Surrogate-model predictions

Formula  Symmetry  System  Method  Remark  Result
monoclinic HfO2  P21/c  complex of beryllium replacing a hafnium atom and a titanium atom occupying a hafnium site  estimated HSE06  shallow levels aren't counted  transition level above valence band (0/-2) 1.45 eV
4H-SiC  -  vacant Si site with P occupying one C site as its nearest neighbour  ML-estimated HSE06  -  energy lowering upon pairing, P_C(+1) + v_Si(0) → P_C–v_Si(+1) 1.6 eV
corundum (Al2O3)  -  In_Al-Sr_Al pair  ML-predicted HSE06  shallow levels aren't counted  energy of the 0/-1 transition above the valence band top 1.25 eV